# Machine-learning estimates for materials that may not exist (not first-principles results)

| compound | method | remark | formation energy per atom [eV/atom] |
|---|---|---|---|
| a-Zr–Zn–O–N (27.4 at.% Zr, 12.3 at.% Zn, 47.1 at.% O and 13.3 at.% N) | ML-r2SCAN+rVV10 | a learned potential made the glass | -2.74 |
| amorphous Pb61Zr39 oxide | ML-r2SCAN+rVV10 | a learned potential made the glass | -2.37 |